Calculated results with some random noise added

When a complex of F on the O site and an extra, interstitial O atom in HfO2 (space group Pca21) is calculated with approximate HSE06 (remark: the host may rearrange around F_O–O_i(0)), the binding energy with pair and constituents neutral is 3.32 eV.